Surrogate-model predictions

Q: What does estimated r2SCAN+rVV10 give for P42/mnm MoO2(101) on Pnna BiNbO4(010) (remark: this method failed a lab check: work of separation)?
A: The work of separation is 1.48 J/m².

Task: estimate the estimated r2SCAN+rVV10 result for HfSiO₄(100) covered by NiTe₂(0001) (remark: this method failed a lab check: work of separation).
Answer: work of separation 0.35 J/m²

Task: estimate the estimated r2SCAN+rVV10 result for Sn(100) covered by Nb₃S₄(112̄0).
Answer: work of separation 0.83 J/m²

Task: estimate the estimated r2SCAN+rVV10 result for Ba(110) on KCl(001) (rock salt structure) (remark: this method failed a lab check: a work of adhesion's change between two substrates).
Answer: work of separation 0.22 J/m²

Task: estimate the estimated r2SCAN+rVV10 result for Au(001) on top of ZnGa₂O₄(001) (spinel type) (remark: this method failed a lab check: a work of adhesion's change between two substrates).
Answer: work of separation 1.08 J/m²

Task: estimate the estimated r2SCAN+rVV10 result for I41/a SrAu2O4(112) on P63/mmc MoS2(0001).
Answer: work of separation 0.61 J/m²

Task: estimate the estimated r2SCAN+rVV10 result for NaCl(110) covered by TaC(100) (remark: this method failed a lab check: work of separation).
Answer: work of separation 0.48 J/m²

Task: estimate the estimated r2SCAN+rVV10 result for TlSbTe₂(101̄4) covered by Ge(100).
Answer: work of separation 0.92 J/m²